Output of a DFT surrogate for known or invented materials.

When Cu$_4$ZnP in Cmcm, no. 63 is calculated with ML-DFT-r2SCAN, the imaginary part of the dielectric constant due to interband transitions at 0.75 eV is 38.2.
We ran ML-DFT-r2SCAN on Zr$_5$Ga$_3$O in P6$_3$/mcm, no. 193 and found that its imaginary part of the dielectric constant due to interband transitions at 0.75 eV is 33.8.
When Ni$_2$Au$_3$Zn$_3$ in P-62m, no. 189 is calculated with ML-DFT-r2SCAN, the imaginary part of the dielectric constant due to interband transitions at 0.75 eV is 35.5.
When HfTiNbPd in P4mm, no. 99 is calculated with ML-DFT-r2SCAN, the imaginary part of the dielectric constant due to interband transitions at 0.75 eV is 63.
When BaMg3Sc5Cd3 in Immm is calculated with ML-DFT-r2SCAN, the imaginary part of the dielectric constant due to interband transitions at 0.75 eV is 43.9.
When BaLaIn$_3$Ga$_3$ in P-6m2, no. 187 is calculated with ML-DFT-r2SCAN, the imaginary part of the dielectric constant due to interband transitions at 0.75 eV is 44.7.
We ran ML-DFT-r2SCAN on LaPd$_4$Zr$_8$ in I4/mmm, no. 139 and found that its imaginary part of the dielectric constant due to interband transitions at 0.75 eV is 63.
We ran ML-DFT-r2SCAN on Fe$_5$MgZn$_4$ in P4/mmm, no. 123 and found that its imaginary part of the dielectric constant due to interband transitions at 0.75 eV is 39.8.
We ran ML-DFT-r2SCAN on Co6Ni6H5 in P-3m1 and found that its imaginary part of the dielectric constant due to interband transitions at 0.75 eV is 49.7.
When Pt$_5$PuAl$_4$ in P4/mmm, no. 123 is calculated with ML-DFT-r2SCAN, the imaginary part of the dielectric constant due to interband transitions at 0.75 eV is 56.
When CuGa$_4$Au in I4/mcm, no. 140 is calculated with ML-DFT-r2SCAN, the imaginary part of the dielectric constant due to interband transitions at 0.75 eV is 73.
We ran ML-DFT-r2SCAN on VPt$_2$Zn$_9$ in I4$_1$/amd, no. 141 and found that its imaginary part of the dielectric constant due to interband transitions at 0.75 eV is 47.9.
We ran ML-DFT-r2SCAN on Zr$_5$NiSn$_3$ in C2/c, no. 15 and found that its imaginary part of the dielectric constant due to interband transitions at 0.75 eV is 38.3.
When PdAgGe$_{14}$ in P4/mmm, no. 123 is calculated with ML-DFT-r2SCAN, the imaginary part of the dielectric constant due to interband transitions at 0.75 eV is 51.
When La$_3$ZrN$_4$ in I4$_1$/acd, no. 142 is calculated with ML-DFT-r2SCAN, the imaginary part of the dielectric constant due to interband transitions at 0.75 eV is 4.64.
We ran ML-DFT-r2SCAN on YAgIrTi2 in P63/mmc and found that its imaginary part of the dielectric constant due to interband transitions at 0.75 eV is 46.9.
We ran ML-DFT-r2SCAN on ScSn$_{10}$Al$_2$ in Fmmm, no. 69 and found that its imaginary part of the dielectric constant due to interband transitions at 0.75 eV is 119.
When MgHfRuPt in F-43m is calculated with ML-DFT-r2SCAN, the imaginary part of the dielectric constant due to interband transitions at 0.75 eV is 79.
We ran ML-DFT-r2SCAN on Mg$_5$Sb in Cmmm, no. 65 and found that its imaginary part of the dielectric constant due to interband transitions at 0.75 eV is 55.
When Ba$_2$SrB$_{18}$ in P4/mmm, no. 123 is calculated with ML-DFT-r2SCAN, the imaginary part of the dielectric constant due to interband transitions at 0.75 eV is 0.072.
We ran ML-DFT-r2SCAN on Ba$_3$Ni$_4$Si$_4$ in I-43m, no. 217 and found that its imaginary part of the dielectric constant due to interband transitions at 0.75 eV is 29.9.
We ran ML-DFT-r2SCAN on Mg$_3$PtAl$_3$In$_2$ in P-62m, no. 189 and found that its imaginary part of the dielectric constant due to interband transitions at 0.75 eV is 34.9.
We ran ML-DFT-r2SCAN on Cr2Al5Rh in P1 and found that its imaginary part of the dielectric constant due to interband transitions at 0.75 eV is 33.0.
We ran ML-DFT-r2SCAN on Ca$_3$HoIn$_4$Ni$_7$Sb$_5$ in Immm, no. 71 and found that its imaginary part of the dielectric constant due to interband transitions at 0.75 eV is 30.2.